A fitted model's guesses for real and hypothetical materials (not simulated directly).

B18H36Cl4N8O6Pt (space group P-1, No. 2) by ML-r2SCAN+rVV10 -> VB1–VB2 splitting 0.042 eV
C10H8CuN3Ni2 (space group Pm) by ML-r2SCAN+rVV10 -> VB1–VB2 splitting 0.061 eV